non-crystalline lanthanum silicon titanium oxide (Si/(La+Si+Ti) = 0.28, Ti/(La+Si+Ti) = 0.13); ML-r²SCAN (remark: a learned potential made the glass); energy of formation per atom: -3.45 eV per atom